crystal & symmetry & case & functional & result \\
\hline
PdRh3Te6 (100) & Pbam & - & ML-RPBE & adsorption energy of OH calculated with the RPBE functional 0.8 eV \\
Ba2Rh3Cu (0001) & R-3m & - & an ML model of the study of adsorption in HSE06 (starting from r2SCAN's structures) & N adsorption energy (HSE06) -0.8 eV \\
Er4CuS3 & Cmmm & (110) surface & an ML model of the study of adsorption in HSE06+D4 (starting from r2SCAN+rVV10's structures) & HSE06-D4 E_ad of S -3.1 eV \\
Rb4VZn2Au2 & R3m & (11-20) surface & an ML model of the study of adsorption in HSE06 (starting from r2SCAN's structures) & OH adsorption energy (HSE06) -1.4 eV \\
Pd3Zr21Ag2Au10 (100) & Pmmm & - & ML-RPBE & adsorption energy of OH calculated with the RPBE functional -2.0 eV \\
PoTeSe (001) & P212121 & - & an ML model of the study of adsorption in HSE06 (starting from r2SCAN's structures) & HCOO adsorption energy (HSE06) 0.0 eV \\
Ag3Mn & Pmmn & (001) surface & ML-RPBE & adsorption energy of CO calculated with the RPBE functional -0.3 eV \\
Nb5AuS & F-43m & (111) surface & ML-BEEF-vdW, on RPBE's structures & energy of adsorption E_ad of hydrogen at the BEEF-vdW level -0.9 eV \\
Ti4FeGe3 (210) & I4/mcm & - & an ML model of the study of adsorption in HSE06+D4 (starting from r2SCAN's structures) & HSE06-D4 E_ad of H -1.2 eV \\
PrNiGa (101) & Pnma & - & ML-RPBE & adsorption energy of atomic oxygen at the GGA-RPBE level -1.6 eV \\
Ti4C3 (40-3) & C2/m & - & ML-RPBE & adsorption energy of atomic chlorine at the GGA-RPBE level -2.5 eV \\
MgPd3Te4 (01-13) & P-3m1 & - & an ML model of the study of adsorption in HSE06 (starting from r2SCAN's structures) & O adsorption energy (HSE06) 1.3 eV \\